Surrogate-model predictions

Fm-3m Cu(111) on P-421m BaSe3(101) was studied in ML-predicted r²SCAN+rVV10 (remark: this method failed a lab check: work of separation), where its work of separation equals 1.14 J m⁻². lead sulfide (100) with a scandium trialuminide (110) overlayer was studied in ML-predicted r²SCAN+rVV10 (remark: this method failed a lab check: work of separation), where its work of separation equals 1.47 J m⁻². Within ML-predicted r²SCAN+rVV10, yttrium platinum antimonide (110) with an orthorhombic barium titanate (010) overlayer is found to have a work of separation of 1.4 J m⁻². P42/mnm CoF2(100) on R-3m CuRhO2(10-14) was studied in ML-predicted r²SCAN+rVV10, where its work of separation equals 1.46 J m⁻². tungsten diboride (0001) with a Ta4AlC3(0001) overlayer was studied in ML-predicted r²SCAN+rVV10, where its work of separation equals 6.63 J m⁻². Within ML-predicted r²SCAN+rVV10, gold(110) with a Ti4O5(100) overlayer is found to have a work of separation of 2.29 J m⁻². Mo3Ga(110) with a gold(110) overlayer was studied in ML-predicted r²SCAN+rVV10, where its work of separation equals 4.05 J m⁻². Pmmn CuTe(001) on R-3m Bi2Te3(0001) was studied in ML-predicted r²SCAN+rVV10 (remark: this method failed a lab check: work of separation), where its work of separation equals 0.28 J m⁻². lithium antimonide (111) with a bcc tungsten(111) overlayer was studied in ML-predicted r²SCAN+rVV10 (remark: this method failed a lab check: work of separation), where its work of separation equals 2.24 J m⁻². Be(0001) on MoO2(100) (tugarinovite structure) was studied in ML-predicted r²SCAN+rVV10 (remark: this method has passed no lab check, and failed one on pairs that react), where its work of separation equals 1.99 J m⁻². Within ML-predicted r²SCAN+rVV10, platinum(II) sulfide (112) with a dicalcium germanide (001) overlayer is found to have a work of separation of 2.37 J m⁻². Within ML-predicted r²SCAN+rVV10, TbNiSb(110) with a hexagonal cobalt(0001) overlayer (remark: this method failed a lab check: work of separation) is found to have a work of separation of 2.79 J m⁻². iridium oxide (110) with a tantalum carbide (100) overlayer was studied in ML-predicted r²SCAN+rVV10, where its work of separation equals 2.88 J m⁻². barium iodide (001) with a MgMoN2(10-10) overlayer was studied in ML-predicted r²SCAN+rVV10, where its work of separation equals 0.6 J m⁻². P63/mmc Ti2AlN(0001) on Pm-3m HoRh(110) was studied in ML-predicted r²SCAN+rVV10, where its work of separation equals 3.67 J m⁻². Within ML-predicted r²SCAN+rVV10, Nb6C5(11-1) with a tantalum hemicarbide (0001) overlayer is found to have a work of separation of 4.3 J m⁻². NaTmS2(0001) with a Ru5Si3(100) overlayer was studied in ML-predicted r²SCAN+rVV10 (remark: this method failed a lab check: work of separation), where its work of separation equals 1.2 J m⁻². R-3m HgIn(10-14) on Fm-3m CrN(100) was studied in ML-predicted r²SCAN+rVV10 (remark: this method failed a lab check: work of separation), where its work of separation equals 0.94 J m⁻². Within ML-predicted r²SCAN+rVV10, MgPd(111) with a titanium ditelluride (0001) overlayer is found to have a work of separation of 1.31 J m⁻². Within ML-predicted r²SCAN+rVV10, bismuth(0001) with a discandium carbide (01-11) overlayer is found to have a work of separation of 0.94 J m⁻². hafnium silicate (110) with a vanadium diboride (10-12) overlayer was studied in ML-predicted r²SCAN+rVV10 (remark: this method failed a lab check: work of separation), where its work of separation equals 1.16 J m⁻². AgMg(110) on Ca-ended CaSnO3(010) (orthorhombic perovskite structure) was studied in ML-predicted r²SCAN+rVV10 (remark: this method failed a lab check: a work of adhesion's change between two substrates), where its work of separation equals 1.08 J m⁻². silicon(110) with a Pt2Si3(0001) overlayer was studied in ML-predicted r²SCAN+rVV10 (remark: this method failed a lab check: work of separation), where its work of separation equals 2.54 J m⁻². Within ML-predicted r²SCAN+rVV10, indium monoselenide (0001) (P63/mmc) with a Zr2Ni(211) overlayer (remark: this method failed a lab check: work of separation) is found to have a work of separation of 2.44 J m⁻².